{"compound": "La8Ga2Pd2O19", "space_group": "Pm", "method": "ML-DFT (r2SCAN)", "electron effective mass [m_e]": 3.2}
{"compound": "ZrTi2Te6", "space_group": "P-31m", "method": "ML-r2SCAN+rVV10", "E_f [eV/atom]": -0.90}
{"compound": "Al", "system": "dilute limit of Ba doping", "method": "ML-DFT (r2SCAN)", "solution energy E_sol (elemental solute reference) [eV]": 3.25}
{"compound": "Au", "system": "dilute limit of S doping", "method": "ML-DFT (r2SCAN)", "solution energy E_sol (elemental solute reference) [eV]": 1.44}
{"compound": "Hf3ZnN(210) surface", "space_group": "Pm-3m", "method": "ML-DFT (PBEsol)", "workfunction [eV]": 3.76}
{"compound": "amorphous 42.9SnO2–38.1SiO2–19Ga2O3 (mol%)", "method": "ML-r2SCAN+rVV10", "remark": "a learned potential made the glass", "Young's modulus (Y) [GPa]": 94}
{"compound": "amorphous 79.5SiO2–9.7B2O3–4Al2O3–6.8TiO2 (mol%)", "method": "ML-r2SCAN with HSE06's shift", "remark": "a learned potential made the glass; this method failed a lab check", "predicted Tauc band gap [eV]": 5.04}
{"compound": "Ba2ZrTiO6", "space_group": "Fm-3m", "system": "N on the O site (NO)", "method": "ML-r2SCAN with HSE06 band edges", "remark": "further charges may be stable", "transition level ε(0/-) measured from the VBM [eV]": 1.61}